{"formula": "Co6Sr6O16F", "sg": "Cm", "xc": "ML-HSE06", "estimated band gap [eV]": 1.8}
{"formula": "SnLa2P2S3", "sg": "P21", "xc": "ML-HSE06", "estimated band gap [eV]": 0.8}
{"formula": "MnCe6Si2S14", "sg": "P3", "xc": "ML-HSE06", "estimated band gap [eV]": 2.5}
{"formula": "RbScHBAs2O9", "sg": "P-1", "xc": "ML-HSE06", "estimated band gap [eV]": 6.3}
{"formula": "K2RbCoF6", "sg": "Immm", "xc": "ML-HSE06", "estimated band gap [eV]": 4.2}
{"formula": "Pd4K2Se3S3", "sg": "P-3m1", "xc": "ML-HSE06", "estimated band gap [eV]": 1.6}
{"formula": "BeSi3Sb2", "sg": "Cmc21", "xc": "ML-HSE06 with spin-orbit coupling", "estimated band gap [eV]": 0.7}
{"formula": "Mn3MgHo2Ge4O18", "sg": "R-3", "xc": "ML-HSE06", "remark": "4f levels left out", "estimated band gap [eV]": 4.0}
{"formula": "CsRb3CI3", "sg": "Fmmm", "xc": "ML-HSE06", "estimated band gap [eV]": 3.6}
{"formula": "RbCa23Zr3TaO32", "sg": "Amm2", "xc": "ML-HSE06", "estimated band gap [eV]": 5.2}
{"formula": "Sc6Te2IrO15", "sg": "C2", "xc": "ML-HSE06", "estimated band gap [eV]": 1.9}
{"formula": "MnC2O4", "sg": "P21/c", "xc": "ML-HSE06", "estimated band gap [eV]": 4.4}